Estimates, from a fitted model

Columns: ML-estimated fundamental gap [eV]; ML-estimated isotropic shear modulus [gigapascals]; ML-estimated bulk modulus K [gigapascals]
LaErV2O8: 3.45 44 120
ZnS0.91O0.09: 3.24 33 80
NiSe5Br2: 1.34 11 19
ZnSe0.13S0.87 [No. 216]: 3.33 33 75
OsSe1.8S0.2: 1.19 100 180
Sn0.96Cu0.04S2: 1.91 21 32
Ga0.4Sb1.6Se0.3: 0.57 21 36
AgGaCr4Te8: 0.27 20 52
Tl0.8Ag1.2S: 1.26 10 33
W2S3O [No. 6]: 1.85 46 67
Cd10Ge16(B2O17)3: 4.37 48 120
TiAgBiSe4: 0.51 17 52
Sn0.98Bi0.02O2 [No. 136]: 3.78 100 210
NdAgSe2: 1.65 24 57
Rb4Sn(BaI4)3: 3.01 6.4 12
AgAlSe1.6S0.4O8: 4.03 29 57
Ba5SrV3Bi3O18: 2.77 26 53
CaScO3: 3.27 67 140
Cu3W0.7Mo0.3O6: 2.07 44 110
Ag2C0.9N0.1O3: 2.69 16 64
Ba3Ho2(PO4)4: 6.99 39 78
AuSI: 1.76 9 18
Ba2SmAg5O6: 2.18 29 80
K4Mg(GeSe3)2: 2.48 12 22
Ba2PrInS5: 2.85 26 50
Na3CrF7 [No. 127]: 2.79 20 38
Y2ZnS4: 2.78 28 72
K2SiAs2: 1.57 10 22
Ca0.95Cd0.05TiO3: 3.30 100 170
Si0.01Sn0.99Se: 0.89 19 33
HfTeO: 1.23 33 51
BiSI0.16Cl0.84: 1.79 15 30